1. hexagonal TiB$_2$(0001) on orthorhombic AlInN$_2$(110) [wurtzite (10-10)]: ML-r2SCAN+rVV10 with HSE06 band edges (remark: this method failed a lab check) electron barrier 0.14 eV